## GdNa2Se4Y in R-3m
ML-r²SCANh results
remark: without LO-TO splitting
top zone-centre optical mode: 216 cm^-1

## Au2Fe2S5 in P-3m1
ML-r²SCAN+rVV10 results
remark: without LO-TO splitting
top zone-centre optical mode: 378 cm^-1

## CaCo2O4 in P21/m
ML-r²SCAN+U results
remark: without LO-TO splitting
top zone-centre optical mode: 661 cm^-1

## CrO6PtTa in P42nm
ML-PBEsol+U results
remark: without LO-TO splitting
top zone-centre optical mode: 821 cm^-1

## Rb3Ti3CrRhCl15 in Pmm2
ML-r²SCAN+U+rVV10 results
remark: without LO-TO splitting
top zone-centre optical mode: 394 cm^-1

## BeGeS4Zn in P-1
ML-r²SCAN+rVV10 results
remark: without LO-TO splitting
top zone-centre optical mode: 560 cm^-1

## F6In2Sr in C2/c
ML-DFT-r2SCAN results
remark: without LO-TO splitting
top zone-centre optical mode: 461 cm^-1

## H2NNaSr2 in Pnma
ML-DFT-r2SCAN results
remark: without LO-TO splitting
top zone-centre optical mode: 820 cm^-1

## GeMn9N12Ti3 in F-43m
ML-DFT-r2SCAN results
remark: without LO-TO splitting
top zone-centre optical mode: 692 cm^-1

## ordered Li2Zr0.5Ti0.5O3 in C2
ML-r²SCAN0 results
remark: without LO-TO splitting
top zone-centre optical mode: 715 cm^-1

## Bi2CuMnO6 in C2/m
ML-r²SCAN+U results
remark: without LO-TO splitting
top zone-centre optical mode: 626 cm^-1

## AlO6TaZr in P321
ML-DFT-r2SCAN results
remark: without LO-TO splitting
top zone-centre optical mode: 843 cm^-1